Properties predicted by machine learning for real and hypothetical materials (not calculations):

Calculations on InSbTe (C2/m, monoclinic) with ML-r2SCAN and r2SCAN+rVV10 yield an optical dielectric constant of 10.4.
With an ML model of a dielectric-dependent hybrid+SOC, we obtain for the interface of β-Ga1.75In0.25O3 with β-Al1.25In0.5Ga0.25O3, pseudomorphic on β-Ga2O3(001) (remark: this method failed a lab check) a conduction band offset ΔEc (positive if lower in β-In0.25Ga1.75O3) of 0.59 eV.
With ML-DFT (r2SCAN), we obtain for Sr4ZrTi3O12 (Pmmm) a hole effective mass mp* of 2.31 mₑ.
Calculations on Ru8Ga2Ge (C2/m, monoclinic) with ML-DFT (r2SCAN) yield an estimated VBM–CBM gap of 0.00 eV.
Calculations on TbSn3B3As3H19 (I212121) with ML-DFT (r2SCAN) yield a high-frequency dielectric constant ε∞ (r2SCAN) of 3.78.
With ML-DFT (r2SCAN), we obtain for PtCoO2 on InP(110) an interfacial energy σ of -1.67 J m-2.
Calculations on TlCu(CrO3)(OH) (Pca21) with ML-r2SCAN+rVV10 yield a hole effective mass mp* of 4.4 mₑ.
With ML-r2SCAN+rVV10 with HSE06 band edges, we obtain for a cubic RuSi(100)/rhombohedral RbSmO2(10-14) junction (remark: 4f levels left out) a valence band offset ΔEv (positive if lower in RbSmO2) of 2.68 eV.
With ML-DFT (r2SCAN), we obtain for the neutral O vacancy (V_O) in La2AlO4 (P63/mmc, hexagonal) (at the O-rich extreme) a defect formation energy of 6.15 eV.
Calculations on the (110) surface of In3Si2C (P4132) with an ML model of the study of adsorption in HSE06 (starting from r2SCAN's structures) yield an Ead of N using HSE06 of -0.35 eV.
Calculations on a-Nb0.8Ti0.2O2.4 deposited on Ge with ML-r2SCAN with hybrid band edges (remark: a learned potential made the glass; this method failed a lab check) yield a CBO (barrier for electrons) of 1.04 eV.
Calculations on a (001)-oriented surface of ZnMn2O5 (Cmcm, orthorhombic) (from the bulk band edges) with ML-hybrid DFT (HSE06) yield an E_vac − E_VBM of 7.28 eV.
Calculations on BaCaMgTeO6 (F-43m) with ML-hybrid DFT (HSE06) yield an optical dielectric constant of 3.47.
With ML-r2SCAN+rVV10, we obtain for SiTeSe (C2/m, monoclinic) (T/K = 300) a lattice thermal conductivity κl in the absence of isotopic disorder of 2.16 W m-1 K-1.
With ML-DFT (r2SCAN), we obtain for amorphous Si68Mo12Al12Na8 oxide (remark: a learned potential made the glass) a dielectric constant κ (static) of 5.09.
Calculations on Rh(SeH)Se (Immm, orthorhombic) with ML-r2SCAN+rVV10 yield an electron effective mass of 0.34 mₑ.
With ML-DFT (r2SCAN), we obtain for CrOsZnGa (F-43m, cubic) a formation energy from the elements of -0.02 eV per atom.
Calculations on Bi-site vanadium in BiCuPdS3 (P212121, orthorhombic) with an ML model of the study of a defect (r2SCAN+rVV10, against HSE06's band edges) (remark: further charges may be stable) yield a defect formation energy E_f (EF at midgap, most favorable chemical potentials) of 1.76 eV.
Calculations on Se-site C (C_Se) in In6Se7 (P21/m, monoclinic) (Δμ at the growth limit of lowest defect ΔHf) with ML-r2SCAN+rVV10 with HSE06 band edges (remark: further charges may be stable) yield a midgap formation energy of 3.45 eV.
Calculations on NiPt6Ag (P4/mmm) with ML-DFT (r2SCAN) yield a bare plasma frequency ωpl of 5.45 eV.
With ML-r2SCAN, quasi-harmonic to first order, we obtain for Sc4NbFeAg2Au4 (P-31c, trigonal) a r2SCAN-calculated average linear thermal expansivity at T = 300 K of 12.8 ppm/K.
Calculations on In0.5Al0.5As/In0.25Al0.1875Ga0.5625As0.6875Sb0.3125 on In0.75Al0.25As(001) with ML-HSE06+SOC (remark: this method failed a lab check) yield a valence band offset ΔEv (positive if lower in In0.25Al0.1875Ga0.5625As0.6875Sb0.3125) of -0.46 eV.
Calculations on LiAlGeO4 (R3, rhombohedral) with ML-DFT (r2SCAN) yield an ε(0) of 5.76.
Calculations on SbB2O2Cl5 (P-1, triclinic) with ML-hybrid DFT (HSE06) yield an estimated VBM–CBM gap of 5.05 eV.